Q: What does ML-r²SCAN give for BaMoCoP2 (No. 119)?
A: The magnetisation is 0.05 T.

Q: What does ML-r²SCAN give for ScZrIrNi (No. 216)?
A: The permittivity at 633 nm (ε2) is 10.

Task: estimate the ML-r²SCAN+U result for Ca7TaMnNiW7O33 (No. 121).
Answer: hydrostatic bulk modulus 102 GPa

Q: What does ML-r²SCAN give for SrIr2Si (I41/amd)?
A: The log moment slope with log volume is 2.8.